Estimates for ideal, clean interfaces

According to ML-predicted r2SCAN+rVV10, Cd (0001)/tetragonal HfO$_{2}$ (100) (remark: this method failed a lab check: work of separation) has a work of separation of 0.7 J/m².

According to ML-predicted r2SCAN+rVV10, I4/m Ti5Te4(110) on P4/mmm TiAl(101) has a work of separation of 1.6 J/m².

At the ML-predicted r2SCAN+rVV10 level, cubic HfO$_{2}$ (111)/SrCaGe (001) shows a work of separation of 1 J/m².

At the ML-predicted r2SCAN+rVV10 level, SrRuO$_{3}$ (010)/W$_{2}$B (001) shows a work of separation of 5.5 J/m².

According to ML-predicted r2SCAN+rVV10, Ge (100)/NdOCl (001) has a work of separation of 0.4 J/m².

According to ML-predicted r2SCAN+rVV10, ZrGe (001)/Pt (111) has a work of separation of 3.8 J/m².

According to ML-predicted r2SCAN+rVV10, I4/m Ti4O5(100) on Cmcm Nb2B3(010) has a work of separation of 2.9 J/m².

According to ML-predicted r2SCAN+rVV10, Na$_{2}$HgO$_{2}$ (001)/CaWO$_{4}$ (001) has a work of separation of 0.4 J/m².

At the ML-predicted r2SCAN+rVV10 level, Cu (111)/Th$_{2}$N$_{2}$Te (103) (remark: this method failed a lab check: work of separation) shows a work of separation of 1.6 J/m².

According to ML-predicted r2SCAN+rVV10, Tm (0001)/Sc$_{2}$C (0001) has a work of separation of 2.4 J/m².

According to ML-predicted r2SCAN+rVV10, BiInO$_{3}$ (010)/BaSnO$_{3}$ (100) has a work of separation of 1.5 J/m².

According to ML-predicted r2SCAN+rVV10, Mn$_{3}$Ga (001)/AlNbO$_{4}$ (20-1) (remark: this method failed a lab check: work of separation) has a work of separation of 0.9 J/m².

According to ML-predicted r2SCAN+rVV10, AgInO$_{2}$ (01-12)/InGaO$_{3}$ (10-12) has a work of separation of 1.8 J/m².

At the ML-predicted r2SCAN+rVV10 level, Pt (100)/NaInSe$_{2}$ (10-14) (remark: this method failed a lab check: work of separation) shows a work of separation of 1.8 J/m².

At the ML-predicted r2SCAN+rVV10 level, Si (100)/ZrS$_{2}$ (0001) shows a work of separation of 0.6 J/m².

At the ML-predicted r2SCAN+rVV10 level, Al (111) on YSi (010) (CrB type) (remark: this method has passed no lab check, and failed one on pairs that react) shows a work of separation of 1.8 J/m².

At the ML-predicted r2SCAN+rVV10 level, Zr (0001)/NiGe (101) shows a work of separation of 3.8 J/m².

At the ML-predicted r2SCAN+rVV10 level, Nb$_{2}$GaC (0001)/MoSi$_{2}$ (110) shows a work of separation of 5.1 J/m².

According to ML-predicted r2SCAN+rVV10, Ta(110) on SiC(10−10) (4H structure) (remark: this method failed its lab check) has a work of separation of 3.9 J/m².

At the ML-predicted r2SCAN+rVV10 level, Mo$_{3}$Te$_{4}$ (10-11)/MgH$_{2}$ (110) (remark: this method failed a lab check: work of separation) shows a work of separation of 0.6 J/m².

At the ML-predicted r2SCAN+rVV10 level, Ti$_{2}$GaC (0001)/K (100) shows a work of separation of 0.9 J/m².

At the ML-predicted r2SCAN+rVV10 level, TaB$_{2}$ (10-12)/Bi$_{2}$Te$_{3}$ (0001) (remark: this method failed a lab check: work of separation) shows a work of separation of 1.6 J/m².

According to ML-predicted r2SCAN+rVV10, NbSb$_{2}$ (20-1)/V$_{2}$AlC (0001) has a work of separation of 3.4 J/m².

At the ML-predicted r2SCAN+rVV10 level, Fm-3m VH2(111) on Pm-3n Mo3Si(100) shows a work of separation of 3 J/m².

At the ML-predicted r2SCAN+rVV10 level, LaSb (100)/Zn (10-10) shows a work of separation of 1.1 J/m².

According to ML-predicted r2SCAN+rVV10, I4/mmm NbPd3(112) on P4/nmm InBi(102) has a work of separation of 2 J/m².

At the ML-predicted r2SCAN+rVV10 level, CaS (100)/Na$_{4}$OI$_{2}$ (001) shows a work of separation of 0.2 J/m².

At the ML-predicted r2SCAN+rVV10 level, PdHg (110)/NaCl (100) (remark: this method failed a lab check: work of separation) shows a work of separation of 0.3 J/m².

At the ML-predicted r2SCAN+rVV10 level, NbGe$_{2}$ (0001)/SrTl (111) shows a work of separation of 1.8 J/m².

At the ML-predicted r2SCAN+rVV10 level, Fm-3m NdTe(100) on P63mc ZnO(10-10) (remark: this method failed a lab check: work of separation) shows a work of separation of 1.3 J/m².

At the ML-predicted r2SCAN+rVV10 level, ZrTe (11-20)/LaSn$_{3}$ (111) shows a work of separation of 1.2 J/m².

According to ML-predicted r2SCAN+rVV10, hexagonal NbN (10-12)/CaS (100) (remark: this method failed a lab check: work of separation) has a work of separation of 1.8 J/m².